Machine-learning estimates for real and hypothetical materials (not calculations):

When Ba3Ga3AgIr2 [R3m] is calculated with ML-r2SCAN+rVV10, the ε″ (interband, 1.5 eV) is 16.5. We ran ML-r2SCAN meta-GGA on tetragonal Sc-Ni-Ga compound Sc4Ni3Ga16 [P4/mmm] and found that its ε″ (interband, 1.5 eV) is 36.3. When monoclinic LaAl3GaFe2Pd8 [C2/m] is calculated with ML-r2SCAN meta-GGA, the ε″ (interband, 1.5 eV) is 25.5. We ran ML-r2SCAN meta-GGA on Y10Ga9Co3Ni2Ge7 [C2/m] and found that its ε″ (interband, 1.5 eV) is 24.8. We ran ML-r2SCAN meta-GGA on rhombohedral calcium magnesium iridium germanide CaMg2Ir2Ge2 [R-3m] and found that its ε″ (interband, 1.5 eV) is 15.8. We ran ML-r2SCAN meta-GGA on orthorhombic Mg-Rh-Al compound MgRh3Al2 [Cmmm] and found that its ε″ (interband, 1.5 eV) is 19.6. We ran ML-r2SCAN meta-GGA on tetragonal Mn-Au-Al compound Mn2AuAl [P4mm] and found that its ε″ (interband, 1.5 eV) is 22.8. We ran ML-r2SCAN meta-GGA on Li3Ca8GaSnGe5 [P-6m2] and found that its ε″ (interband, 1.5 eV) is 10.9.